compound & theory & remark & result \\
\hline
KNb0.75Sb0.25O3/potassium tantalate interface on a (001) K0.5Ag0.5NbO3 substrate & an ML model of a dielectric-dependent hybrid + SOC & this method failed a lab check & electron barrier from the first layer into the second 0.59 eV \\
Al0.75Ga0.25As/Si0.125Ge0.875 interface on a (110) Ge substrate & ML-HSE06 + SOC & this method failed a lab check & hole barrier from the first layer into the second -1.01 eV \\